Machine-learning estimates, not calculations

ML-estimated r2SCAN+rVV10 gives a film of orthorhombic Ni2Ge(100) on TiSi2(021) (Cmcm) a separation work of 2.92 J m-2. ML-estimated r2SCAN+rVV10 gives the WO3(−101) (monoclinic tungsten trioxide structure)/Ga(010) interface (remark: this method failed a lab check: a work of adhesion's change between two substrates) an ideal work of separation (W_sep) of 0.89 J m-2. ML-estimated r2SCAN+rVV10 predicts that Cmcm BaPd(010) on P21/m ZrTe3(001) has a separation work of 1.09 J m-2. ML-estimated r2SCAN+rVV10 predicts that a film of hexagonal NdGa2(0001) on bcc Nb(110) has a separation work of 3.29 J m-2. ML-estimated r2SCAN+rVV10 predicts that a film of fluorite CaF2(110) on perovskite GdGaO3(100) has a separation work of 1.62 J m-2. ML-estimated r2SCAN+rVV10 predicts that a film of hexagonal AuSn(0001) on hexagonal YB2(11-20) has a separation work of 2.67 J m-2. ML-estimated r2SCAN+rVV10 gives a film of orthorhombic Cr3C2(100) on cubic BaO(100) (remark: this method failed a lab check: work of separation) a separation work of 1.24 J m-2. ML-estimated r2SCAN+rVV10 predicts that a film of chalcopyrite AgInTe2(110) on cubic CsH(110) has a separation work of 0.92 J m-2. ML-estimated r2SCAN+rVV10 predicts that a film of cubic VH2(111) on TiO2(101) (I41/amd) (remark: this method failed a lab check: work of separation) has a separation work of 0.93 J m-2. ML-estimated r2SCAN+rVV10 predicts that Pm-3m TiTc(110) on Pnma ZrPtGe(001) has a separation work of 4.15 J m-2. ML-estimated r2SCAN+rVV10 predicts that a film of hexagonal BN(0001) on orthorhombic SiS2(100) has a separation work of 0.16 J m-2. ML-estimated r2SCAN+rVV10 predicts that a film of L12 VRh3(100) on monoclinic TaSb2(20-1) has a separation work of 3.1 J m-2. ML-estimated r2SCAN+rVV10 predicts that Pnma TiSi(001) on C2/m Nb2Se(001) has a separation work of 1.58 J m-2. ML-estimated r2SCAN+rVV10 gives a film of fcc Pt(111) on monoclinic BiSe2(100) (remark: this method failed a lab check: work of separation) a separation work of 2.32 J m-2. ML-estimated r2SCAN+rVV10 gives Pnma La2TiO5(001) on Pnma CaSnO3(001) a separation work of 1.81 J m-2. ML-estimated r2SCAN+rVV10 predicts that a film of trigonal SiTe2(0001) on fcc Al(110) has a separation work of 1 J m-2. ML-estimated r2SCAN+rVV10 predicts that a film of L21 Co2FeAl(100) on hexagonal LaGa2(10-11) has a separation work of 3.32 J m-2. ML-estimated r2SCAN+rVV10 predicts that P6/mmm HfB2(11-20) on Cmcm LaRh(001) has a separation work of 3.27 J m-2. ML-estimated r2SCAN+rVV10 gives a film of rhombohedral ZnSnF6(01-12) on rhombohedral MgTiO3(01-12) a separation work of 1.22 J m-2. ML-estimated r2SCAN+rVV10 predicts that a film of orthorhombic Co2Si(101) on tetragonal KN3(112) (remark: this method failed a lab check: work of separation) has a separation work of 0.83 J m-2. ML-estimated r2SCAN+rVV10 gives the TiSi2(010) (C49 structure)/Pd(111) interface (remark: this method has passed no lab check, and failed one on pairs that react) an ideal work of separation (W_sep) of 4.58 J m-2. ML-estimated r2SCAN+rVV10 predicts that a film of bcc Li(111) on rhombohedral PdCoO2(01-15) has a separation work of 3.83 J m-2. ML-estimated r2SCAN+rVV10 gives a film of cubic ZrIr3(111) on rhombohedral Al2O3(0001) (remark: this method failed a lab check: work of separation) a separation work of 2.11 J m-2. ML-estimated r2SCAN+rVV10 gives a film of tetragonal CuAu(101) on tetragonal Zr5Te4(110) a separation work of 1.49 J m-2.